Output of a DFT surrogate (not first-principles results)

Within ML-DFT-r2SCAN, Ca2NiHf3 (space group No. 194) is found to have an elastic stiffness constant C13 of 39 GPa.
Ca4YCoSn18 (space group No. 123) was studied in ML-DFT-r2SCAN, where its ε″ (interband, 1.25 eV) equals 62.